Output of a DFT surrogate

Within ML-r²SCAN, Y2Ir2Al (space group #15) is found to have an interband part of Im ε(ω) at a photon energy of 1.5 eV of 22.6. PdCaBi4 (space group #6) was studied in ML-r²SCAN+rVV10, where its elastic modulus equals 40.4 GPa.